Within ML-r²SCAN+rVV10, single-layer SnSe₂ supported on NbSe₂ is found to have a work of adhesion W_adh for rigid separation of 0.25 J/m2.
single-layer GeSe supported on Sn(101) was studied in ML-r²SCAN+rVV10, where its work of adhesion W_adh for rigid separation equals 0.51 J/m2.
single-layer BiOBr supported on Cu(111) was studied in ML-r²SCAN+rVV10, where its work of adhesion W_adh for rigid separation equals 0.43 J/m2.
Within ML-r²SCAN+rVV10, monolayer BiOCl on Ru(10-10) is found to have a work of adhesion W_adh for rigid separation of 0.71 J/m2.
monolayer ZrS2 on Mg(10-10) was studied in ML-r²SCAN+rVV10, where its work of adhesion W_adh for rigid separation equals 1.13 J/m2.
Within ML-r²SCAN+rVV10, single-layer PtS₂ supported on PdBi₂ is found to have a work of adhesion W_adh for rigid separation of 0.44 J/m2.
monolayer BiOCl on Ru(10-11) was studied in ML-r²SCAN+rVV10, where its work of adhesion W_adh for rigid separation equals 0.64 J/m2.
Within ML-r²SCAN+rVV10, single-layer WSSe (S side down) supported on Ti₂CCl₂ is found to have a work of adhesion W_adh for rigid separation of 0.29 J/m2.
single-layer α-In₂Se₃ (tetrahedral In down) supported on Fe(110) was studied in ML-r²SCAN+rVV10, where its work of adhesion W_adh for rigid separation equals 3.77 J/m2.
single-layer BiOBr supported on graphite was studied in ML-r²SCAN+rVV10, where its work of adhesion W_adh for rigid separation equals 0.26 J/m2.
single-layer h-BN supported on ZrSiSe was studied in ML-r²SCAN+rVV10, where its work of adhesion W_adh for rigid separation equals 0.27 J/m2.
monolayer WSSe (S side down) on NiSi2(111) was studied in ML-r²SCAN+rVV10, where its work of adhesion W_adh for rigid separation equals 0.35 J/m2.
single-layer Bi₂Te₃ supported on IrTe₂ was studied in ML-r²SCAN+rVV10, where its work of adhesion W_adh for rigid separation equals 0.31 J/m2.
monolayer WS2 on Ir(111) was studied in ML-r²SCAN+rVV10, where its work of adhesion W_adh for rigid separation equals 1.19 J/m2.
Within ML-r²SCAN+rVV10, single-layer ZrS₃ supported on NbSe₂ is found to have a work of adhesion W_adh for rigid separation of 0.27 J/m2.
Within ML-r²SCAN+rVV10, monolayer GaTe on Ru(0001) is found to have a work of adhesion W_adh for rigid separation of 1.37 J/m2.